Approximate values from a learned model for known or invented materials (not calculations):

When a Cl atom occupying an O lattice site (ClO) in RbIO$_{4}$ (I4$_{1}$/a, No. 88) is calculated with ML-r2SCAN with HSE06 band edges (remark: further charges may be stable), the (0/-) defect level above the top of the valence band is 2.71 eV.